These calculated values have been blurred a little, so none is exact

Interstitial potassium diffusion in TeZn (q = +1) was studied in approximate DFT (r2SCAN) (remark: The lowest form's or the saddle's largest moves, in the smaller cell and then in HSE06, add up to over 0.8 Å, so HSE06's value is less sure), where its ΔE_m for 3D migration equals 0.78 eV.